1. amorphous Zn26Sn18S56: ML-r²SCAN+rVV10 (remark: a learned potential made the glass) Young's modulus 37 GPa
2. CaInF5 (calcium indium fluoride) [C2/c, monoclinic], Sn-for-In substitution, in the growth that favours it most: ML-r²SCAN with HSE06 band edges (remark: further charges may be stable) defect formation enthalpy with the Fermi energy at midgap -0.9 eV
3. amorphous Y54Si46 oxide: ML-r²SCAN (remark: a learned potential made the glass) estimated bandgap energy with band tails included 4.6 eV
4. junction between Sr0.5Ba0.5HfO3 and BiLuO3 on a (001) PbSnO3 substrate: an ML model of a dielectric-dependent hybrid with spin–orbit coupling (remark: this method failed a lab check) electron barrier from Ba0.5Sr0.5HfO3 into BiLuO3 -1.0 eV
5. Mo3Si4 (molybdenum silicide) [I-43d, cubic]: ML-r²SCAN, quasi-harmonic to first order mean linear thermal expansion coefficient at room temperature from r2SCAN 7 ×10⁻⁶ K⁻¹
6. Ta-terminated aluminium diboride-structured TaB2(0001)/Fe(110) interface: ML-r²SCAN+rVV10 (remark: this method failed a lab check) work of separation 5.4 J/m2
7. bilayer Sb2NiSe6: ML-r²SCAN+rVV10 (remark: this method failed a lab check) work of separation 0.31 J/m2
8. Y2TiO5 (yttrium titanium oxide) [Cmcm, orthorhombic]: ML-r²SCAN hole effective mass 1.9 mₑ
9. film of crystalline ZrAlC2 on a-ZrO2: ML-r²SCAN (remark: a learned potential made the glass) ideal work of separation with unrelaxed surfaces 3.5 J/m2
10. V2CoSiMoO8 [R-3, rhombohedral]: ML-r²SCAN B0 217 GPa
11. junction between CdSe0.1875S0.8125 and Ga0.875In0.125As on a (001) Si0.0625Ge0.9375 substrate: ML-HSE06 with spin–orbit coupling (remark: this method failed a lab check) electron barrier from CdS0.8125Se0.1875 into In0.125Ga0.875As 0.4 eV
12. Al6TeSe12 [P-31c, trigonal]: ML-HSE estimated energy band gap 1.1 eV
13. amorphous Si38La35Al27 oxide: an ML model of a learned potential ρ_mass 4.0 g cm⁻³
14. CsYHgTe3 (cesium yttrium mercury telluride) [Cmcm, orthorhombic]: ML-HSE electronic dielectric constant 6.6
15. VNi2Ga in contact with GaP(001): ML-r²SCAN interfacial energy per unit area (γ_int) 0.5 J/m2
16. 1L PtSe2 supported on Sc(0001): ML-r²SCAN+rVV10 with HSE06 band edges (remark: this method failed a lab check) n-type Schottky barrier 1.4 eV